Approximate values: calculated results with some random noise added.

This section concerns W on Hf's site next to Y on Zr's site in HfZrO4 (Pc, an ordered alloy), whose binding energy (positive if they attract) (W_Hf(+1) + Y_Zr(-1) → W_Hf–Y_Zr(0)) in approximate DFT (r2SCAN) is 0.7 eV.
Based on approximate DFT (r2SCAN), the binding energy (positive if they attract) (Sc_Si(0) + vanadium_Si(+1) → Sc_Si–vanadium_Si(+1)) for a complex of a Sc dopant on a Si site and a vanadium dopant on a Si site in 4H-carborundum is estimated at about 0.5 eV.
With exchange and correlation described by approximate PBE0, the binding energy (positive if they attract) (Sn_Si(0) + K_i(+1) → Sn_Si–K_i(+1)) for a Sn–K defect pair (Sn_Si–Kᵢ) in quartz (silicon(IV) oxide) (P3₂21, No. 154) is about -0.12 eV.
Result for Al on Zr's site next to Si on Zr's site in monoclinic ZrO2 (P21/c) (remark: the host may rearrange around Al_Zr–Si_Zr(+1)), approximate hybrid DFT (HSE06) level, binding energy (positive if they attract) (Al_Zr(0) + Si_Zr(+1) → Al_Zr–Si_Zr(+1)): about 0.8 eV.
The approximate DFT (r2SCAN) value of the binding energy (positive if they attract) (Sc_Hf(-1) + W_Hf(-1) → Sc_Hf–W_Hf(-2)) for a Sc–W defect pair (ScHf–WHf) in monoclinic hafnium zirconate (HfZrO₄) (Pc, No. 7, compositionally ordered alloy) is about 0.0 eV.
If approximate DFT (r2SCAN) is used for a Ga–Ti defect pair (GaZr–TiZr) in monoclinic zirconium oxide, the resulting binding energy (positive if they attract) (Ga_Zr(-1) + Ti_Zr(-2) → Ga_Zr–Ti_Zr(-3)) is -0.59 eV.
For Ti on Hf's site next to a vacancy of Si in HfSiO4 (I41/amd) (remark: Ti_Hf–v_Si can rearrange into a lower defect; v_Si can rearrange into a lower defect), approximate PBE0 gives the binding energy (positive if they attract) (Ti_Hf(0) + v_Si(-3) → Ti_Hf–v_Si(-3)) as 1.42 eV.
Approximate DFT (r2SCAN) | Al on In's site next to Mg on In's site in bixbyite In2O3 (Ia-3) (remark: the host may rearrange around Al_In–Mg_In(+1)) | binding energy (positive if they attract) (Al_In(+1) + Mg_In(0) → Al_In–Mg_In(+1)) | 0.11 eV
